Crystal, Space group, Case, Functional, Remark, Result
rubidium scandium telluride RbScTe₂, P6₃/mmc, -, ML-r²SCAN, -, bulk modulus 32.8 GPa
CuZn(110)/InTaO₄(010), -, -, ML-r²SCAN+rVV10 with HSE06 band edges, -, electron barrier 1.84 eV
CaLaPbNbO6, Pc, (001) surface, ML-r²SCAN+U, -, surface energy 0.87 J/m²
calcium silver cadmium oxide CaAgCdO₃, P-1, -, "ML-r²SCAN, quasi-harmonic to first order", -, mean linear thermal expansion at 300 K by r2SCAN 11.5 10⁻⁶/K
amorphous La50Se43Sc7 oxynitride with 40% N, -, -, an ML model of a learned potential, -, density 5.26 g/cm³
AuZn(100)/Nb₂O₅(100), -, -, ML-r²SCAN+rVV10, this method failed a lab check, work of separation 1.07 J/m²
Ge₀.₃₄As₀.₀₅Te₀.₁₂Se₀.₄₉ glass, -, -, ML-r²SCAN, a learned potential made the glass, static dielectric constant 12.7
Ti₀.₃₄Al₀.₃₄Hf₀.₃₂O₁.₈₃ glass, -, -, ML-r²SCAN, a learned potential made the glass, static dielectric constant 17.8
NbSe₂/monolayer HfS₂ contact, -, -, ML-r²SCAN+rVV10, -, unrelaxed work of separation 0.26 J/m²
Gd₂BeMgSrN₄, P2/m, -, ML-HSE06, -, static dielectric constant 27.5
a-Al₀.₉Ba₀.₁S₁.₀₅N₀.₂₆ on top of GaN, -, -, ML-r²SCAN with hybrid band edges, a learned potential made the glass; this method failed a lab check, electron barrier 1.87 eV
barium cobalt tin fluoride BaCoSn₂F₈, P-1, -, ML-r²SCAN and r²SCAN+rVV10, -, static dielectric constant 15.7
rhodium antimonide Rh₃Sb₂, P-6m2, (20-21)-oriented surface, ML-r²SCAN, -, surface energy 1.24 J/m²
RuAl on GaN(10-10), -, -, ML-r²SCAN with HSE06 band edges, this method failed a lab check, electron barrier 1.24 eV
Sr₃Os₄Ga₁₃ intermetallic, Pm-3n, -, ML-r²SCAN, -, estimated band gap 0.00 eV
Sb₃AsSe₅S, P3m1, -, ML-r²SCAN+rVV10, -, bulk modulus 32.9 GPa
Ga7AlAs8, F-43m, "Mn on Ga's site, in the growth that favours it most", ML-r²SCAN with HSE06 band edges, further charges may be stable, formation energy with Fermi level in mid gap 0.44 eV
Pd solute in Al at 550 K, -, -, ML-r²SCAN, -, free energy of segregation to grain boundaries -0.38 eV
Ca₀.₅Pb₀.₅ZrO₃/YInO₃ heterojunction on a (001) BaSn₀.₇₅Ge₀.₂₅O₃ substrate, -, -, an ML model of a dielectric-dependent hybrid with spin–orbit coupling, this method failed a lab check, hole barrier from the first layer into the second 0.86 eV
amorphous Bi45Si36Fe19 oxide, -, -, ML-r²SCAN with HSE06's shift, a learned potential made the glass; this method failed a lab check, estimated Tauc gap 3.91 eV
Si₀.₇₅Ge₀.₂₅/AlAs₀.₈₁₂₅Sb₀.₁₈₇₅ heterojunction on a (110) InP substrate, -, -, ML-HSE06 with spin–orbit coupling, this method failed a lab check, hole barrier from the first layer into the second 0.44 eV
amorphous Hf85Ga7B8, -, -, ML-r²SCAN, a learned potential made the glass, density 13.15 g/cm³
NiAl(110)/MoO₃(100), -, -, ML-r²SCAN+rVV10, this method failed a lab check, work of separation 1.24 J/m²
Pt₂Si(100)/Cu₂ZnGeS₄(001), -, -, ML-r²SCAN+rVV10, this method failed a lab check, work of separation 1.00 J/m²